Surrogate-model predictions

* cubic ScSb (100)/kesterite-type Cu₂ZnGeTe₄ (001) stack: surrogate r2SCAN+rVV10 (remark: this method failed a lab check: work of separation) ideal work of separation 1.16 J m⁻²
* trigonal BaZnO₂ (011̄2)/scheelite-type SrZnF₄ (001) stack: surrogate r2SCAN+rVV10 ideal work of separation 1 J m⁻²
* orthorhombic Pb₃O₄ (100)/monoclinic HfO₂ (101̄) stack: surrogate r2SCAN+rVV10 ideal work of separation 1.03 J m⁻²
* tetragonal TaRu (110)/3C-Ag (100) stack: surrogate r2SCAN+rVV10 ideal work of separation 2.95 J m⁻²
* monoclinic Nb₆C₅ (111̄)/Mn5Si3-type Y₅Si₃ (101̄0) stack: surrogate r2SCAN+rVV10 ideal work of separation 3.49 J m⁻²
* fcc Cu (100)/rhombohedral Sb (0001) stack: surrogate r2SCAN+rVV10 ideal work of separation 1.38 J m⁻²
* orthorhombic AuSn₄ (010)/orthorhombic PdP₂O₆ (010) stack: surrogate r2SCAN+rVV10 (remark: this method failed a lab check: work of separation) ideal work of separation 0.63 J m⁻²
* Pm-3m ScPt(110) on C2/m Nb2Se(001): surrogate r2SCAN+rVV10 ideal work of separation 1.64 J m⁻²